# Values estimated by a neural network for real and hypothetical materials

PtSn2 on GaN(10-10) by ML-r2SCAN with HSE06 band edges (remark: this method failed a lab check) => n-SBH 1.15 eV
CaSi2/α-Ga2O3(0001) stack by ML-r2SCAN with HSE06 band edges (remark: this method failed a lab check) => n-SBH 0.03 eV
TaB/AlAs(110) stack by ML-r2SCAN with HSE06 band edges (remark: this method failed a lab check) => n-SBH 0.75 eV
ScCu/CdZnTe2(110) stack by ML-r2SCAN with HSE06 band edges (remark: this method failed a lab check) => n-SBH 0.26 eV